# A fitted model's guesses for known or invented materials (not simulated directly)

| formula | space group | functional | incompressibility [GPa] |
|---|---|---|---|
| SbThTe | P4/nmm | ML-r2SCAN | 74 |
| Hf8Mn | I4/mmm | ML-PBEsol | 111 |
| Y3BiS6 | R3 | ML-r2SCAN+rVV10 | 71 |
| Ga2ZrHo | No. 63 | ML-r2SCAN | 93 |
| GaTl2LaS4 | No. 23 | ML-r2SCAN | 36 |
| Pb3Hg2Nb4TiO17 | No. 107 | ML-r2SCAN+D4 | 106 |
| Nb3TiC4 | No. 166 | ML-r2SCAN | 302 |
| TiNi5Si2 | No. 140 | ML-r2SCAN | 210 |
| KAsO2 | No. 9 | ML-r2SCAN+rVV10 | 28 |
| YCu5 | P6/mmm | ML-r2SCAN | 123 |
| Ga2W3Re | P4332 | ML-r2SCAN | 267 |
| RhMgSr4 | No. 123 | ML-r2SCAN | 20 |
| Cu4AgI5 | No. 118 | ML-r2SCAN | 34 |
| Cu2SiP2S | No. 9 | ML-r2SCAN+rVV10 | 102 |
| Pt7Ga17AlMg15 | No. 164 | ML-r2SCAN | 83 |
| Ir6CuHf | No. 123 | ML-r2SCAN | 299 |
| Cu2Ni5W | No. 139 | ML-r2SCAN | 224 |
| Pt2Ni | No. 164 | ML-r2SCAN+rVV10 | 248 |
| UTeO5 | No. 57 | ML-r2SCAN+D4 | 47 |
| CaNd3 | I4/mmm | ML-r2SCAN | 26 |
| C9H10EuSmO12 | No. 2 | ML-r2SCAN+rVV10 | 37 |
| Mg4Cr5Ru3O16 | P2/m | ML-r2SCAN+U | 186 |
| Ag2P2O7 | C2/m | ML-r2SCAN+U | 82 |
| RhCo2Mn6N3 | No. 8 | ML-r2SCAN | 149 |